Calculated results with some random noise added

Formula; Symmetry; Case; Method; Remark; Result
HfZrO4; Pc; N on O's site next to Si on Hf's site, an ordered alloy; approximate HSE06 hybrid DFT; -; binding energy (positive if they attract) (N_O(+3) + Si_Hf(0) → N_O–Si_Hf(+3)) 2.23 eV
germanium; -; substitutional C dopant paired with a substitutional Si dopant; approximate HSE06 hybrid DFT; -; binding energy (positive if they attract) (C_Ge(0) + Si_Ge(0) → C_Ge–Si_Ge(0)) 0.44 eV
monoclinic zirconium dioxide; -; Ca at the Zr position paired with Nb at the Zr position; approximate HSE06 hybrid DFT; the host may rearrange around Ca_Zr–Nb_Zr(+1); transition level below conduction band (+1/-1) 4.41 eV
tetragonal germania; -; oxygen divacancy; approximate HSE06 hybrid DFT; v_O–v_O(+4) may not be converged; binding energy (positive if they attract) (Fermi level at the valence band's top) -0.81 eV